Surrogate-model predictions for possibly hypothetical materials (not first-principles results):

With ML-HSE06+SOC, we obtain for ZnSeTe (Te content 18.75%)/AlAs on Al₀.₁₂₅Ga₀.₈₇₅P(001) (remark: this method failed a lab check) a conduction band offset of AlAs with respect to ZnSe₀.₈₁₂₅Te₀.₁₈₇₅ of -0.27 eV.
With ML-HSE06+SOC, we obtain for In0.625Al0.375As0.375Sb0.625/In0.6875Ga0.3125As on GaSb(001) (remark: this method failed a lab check) a valence band offset of In₀.₆₂₅Al₀.₃₇₅As₀.₃₇₅Sb₀.₆₂₅ with respect to In₀.₆₈₇₅Ga₀.₃₁₂₅As of 0.24 eV.
With ML-DFT (r2SCAN), we obtain for NaAg₃HfTe₄ in P4̄3m an estimated bandgap energy of 1.99 eV.
With ML-r²SCAN+rVV10, we obtain for La₄BiPTe₂ in P2/m an estimated bandgap energy of 0.00 eV.
Calculations on Rh2AuSn in Fm-3m with ML-DFT (r2SCAN) yield a K0 of 195 GPa.
With ML-DFT (r2SCAN), we obtain for Ba₂Ra₄Mn₆P₆O₃ (010) in Pmmn (from the bulk band edges) an IP of 2.35 eV.
With ML-DFT (r2SCAN), we obtain for Pm₃₀MgN₃₀S in R3̄ a K0 of 145 GPa.
With ML-DFT (r2SCAN), we obtain for an AuCu/β-Ga₂O₃ (001) Schottky contact an interfacial energy of 1.68 J m-2.
With ML-DFT (r2SCAN), we obtain for LiCr₂Cu₃Ge₄I₂O₁₈ in P1̄ an estimated bandgap energy of 0.47 eV.
With ML-DFT (r2SCAN), we obtain for Ca₃Ru₄Al₄ in I4/mmm an estimated bandgap energy of 0.00 eV.
With an ML model of a dielectric-dependent hybrid+SOC, we obtain for KNbO3/LaAl0.75Y0.25O3 on SrTiO3(001) (remark: this method failed a lab check) a conduction band offset of LaAl₀.₇₅Y₀.₂₅O₃ with respect to KNbO₃ of 3.40 eV.
Calculations on SiLaZrON glass (20.6 at.% Si, 15.9 at.% La, 3.2 at.% Zr, 38 at.% O and 22.3 at.% N) with ML-r²SCAN with HSE06's shift (remark: a learned potential made the glass; this method failed a lab check) yield an estimated Tauc gap energy ET of 4.01 eV.
Calculations on YTaO₄ (1̄11) with a Ga (010) overlayer with ML-r²SCAN+rVV10 with HSE06 band edges yield an electron injection barrier of 1.60 eV.
With ML-DFT (r2SCAN), we obtain for a HfNi₂Si₂/O-terminated diamond (100) Schottky contact an interfacial energy of -3.20 J m-2.
Calculations on a chlorine atom occupying an oxygen lattice site in LiHo₃Ge₂O₈F₂ in C2/c (in the growth that favours it most) with ML-r²SCAN with HSE06 band edges (remark: further charges may be stable) yield a ΔHf (EF = E_VBM + Eg/2) of 1.59 eV.
Calculations on RbCuGeSe₃ (201) in P42₁2 with ML-DFT (r2SCAN) yield a surface energy per unit area of 0.24 J m-2.